Surrogate-model predictions

Ga2O3 in C2/m, +1 state of mobile interstitial In, β-phase
functional: ML-estimated r2SCAN
rate-limiting migration barrier: 0.93 eV

rutile TiO2 in P42/mnm, first-neighbour pair formed by a vacant O site and Ge on the Ti sublattice
functional: surrogate HSE06
remark: shallow levels aren't counted
transition level above valence band (+2/+1): 3.09 eV

monoclinic ZrO2 in P21/c, extra, interstitial K atom beside interstitial H
functional: ML-HSE06
remark: shallow levels aren't counted
E(+2/0) − E_VBM: 3.74 eV

rock-salt MgO, Ti on Mg's site next to Ti on Mg's site
functional: ML-HSE06
binding energy of the complex formed via Ti_Mg(+1) + Ti_Mg(+1) → Ti_Mg–Ti_Mg(+2): -0.23 eV

SiC, 0 state of C-site Nb with an adjacent C vacancy, 4H
functional: ML-predicted HSE06
migration energy: 5.21 eV

wurtzite ZnO in P63mc, S atom occupying an O site paired with a Co interstitial
functional: estimated HSE06
remark: shallow levels aren't counted
+2/+1 level relative to the VBM: 1.33 eV

C in Fd-3m, As-on-C substitution paired with interstitial Cu at nearest-neighbour distance
functional: ML-predicted HSE06
binding energy associated with As_C(+1) + Cu_i(0) → As_C–Cu_i(+1): 0.18 eV

zinc-blende AlAs, Ba substituting for Al paired with a Na atom at an interstitial site
functional: ML-estimated HSE06
complex binding energy, Ba_Al(+1) + Na_i(+1) → Ba_Al–Na_i(+2): 0.04 eV

zinc-blende SiGe, S on Ge's site next to Sn on Ge's site, an ordered alloy
functional: ML-estimated HSE06
remark: shallow levels aren't counted
transition level above valence band (+2/+1): 0.6 eV

bulk 2H-WS2, one Se atom in place of a host S atom immediately neighbouring one Hf atom in place of a host W atom
functional: estimated HSE06
equilibrium binding energy at the valence band's top: -0.16 eV

hexagonal GaN, Sc_Ga-Ta_Ga pair
functional: surrogate HSE06
charge-conserving binding energy for Sc_Ga(0) + Ta_Ga(+1) → Sc_Ga–Ta_Ga(+1): 0.27 eV

bixbyite In2O3, 1NN complex of a single Mo atom replacing In with a single Ca atom replacing In
functional: ML-estimated HSE06
association energy for Ca_In(-1) + Mo_In(+2) → Ca_In–Mo_In(+1): 0.97 eV

crystalline InGaZnO4, with Ga and Zn ordered in rows, nearest-neighbor pair of a vacant indium site and an Ag_In substitution
functional: ML-predicted HSE06
binding energy (positive if they attract) (Ag_In(-2) + v_In(-2) → Ag_In–v_In(-4)): -0.75 eV

hexagonal La2O3, In replacing a La atom paired with a Cu_i interstitial
functional: estimated HSE06
binding energy associated with In_La(0) + Cu_i(+3) → In_La–Cu_i(+3): 0.68 eV

rutile SnO2, P on O's site next to interstitial F
functional: estimated HSE06
remark: shallow levels aren't counted
transition level for +4/+2 relative to the VBM: 1.39 eV

m-HfO2, vacancy left by a missing Hf atom adjacent to one I atom in place of a host O atom
functional: ML-estimated HSE06
remark: shallow levels aren't counted
energy of the +1/-1 transition above the valence band top: 2.23 eV